Surrogate-model predictions

crystal; theory; remark; result
P4/nmm HfSiS(001) on Im-3m Li(111); surrogate r2SCAN+rVV10; -; ideal work of separation (W_sep) 1.12 J m⁻²
TiAl(101) in contact with rutile-structured ZnF2(110); surrogate r2SCAN+rVV10; this method failed a lab check: a work of adhesion's change between two substrates; separation work 1.17 J m⁻²
GdAlO3(110) (Pnma) deposited on CsS(010) (Immm); surrogate r2SCAN+rVV10; -; ideal work of separation (W_sep) 0.99 J m⁻²
Cmcm VB(001) on Cmcm YSi(010); surrogate r2SCAN+rVV10; -; ideal work of separation (W_sep) 2.46 J m⁻²